Mg8PdRu2 (space group P31m) / ML-r2SCAN / reflectance at a wavelength of 550 nm: 55.7 %